Crystal  Symmetry  Theory  Birefringence at long wavelengths
CuBaPdCl6  P42nm  ML-r2SCAN shifted to the HSE06 gap  0.147
KHg3Cl8  P-1  ML-r2SCAN+rVV10 shifted to the HSE06 gap  0.42
HgTa4O11  Ima2  ML-r2SCAN shifted to the HSE06 gap  0.091
K4PdCrO6  C2  ML-r2SCAN shifted to the HSE06 gap  0.29
Li3Mn(CO3)2(O2)  P-1  ML-r2SCAN+U shifted to the HSE06 gap  0.28
rubidium dichromate  C2/c  ML-r2SCAN shifted to the HSE06 gap  0.083
Sr2Ca2N2O  P-1  ML-r2SCAN shifted to the HSE06 gap  0.095
Cs3N2Br6Cl3  R-3  ML-r2SCAN+rVV10 shifted to the HSE06 gap  0.143